Estimated by a model fitted to DFT

Compound & Functional & Remark & Work of separation W_sep [J/m²] \\
\hline
Ti(0001) on ZnWO4(010) (wolframite structure) & estimated r²SCAN+rVV10 & this method failed a lab check: a work of adhesion's change between two substrates & 3.62 \\
L12 ThRh3(110) deposited on face-centered cubic aluminum(111) & estimated r²SCAN+rVV10 & - & 4.73 \\
cubic LuPd(100) deposited on tetragonal Ti5Si4(001) & estimated r²SCAN+rVV10 & - & 3.27 \\
Ag(111) on MgSiN2(100) (β-NaFeO2 structure) & estimated r²SCAN+rVV10 & this method failed its lab check & 1.29 \\
L12 ThRh3(111) deposited on δ-TaNi3(001) & estimated r²SCAN+rVV10 & - & 4.12 \\
D0a Cu3Al(100) deposited on silica(101) (I-42d) & estimated r²SCAN+rVV10 & this method failed a lab check: work of separation & 1.81 \\
tetragonal CuAu(101) deposited on monoclinic ditellurium pentoxide (10-1) & estimated r²SCAN+rVV10 & this method failed a lab check: work of separation & 1.2 \\
hexagonal ZrNi3(10-11) deposited on monoclinic bismuth vanadate (11-1) & estimated r²SCAN+rVV10 & this method failed a lab check: work of separation & 3.26 \\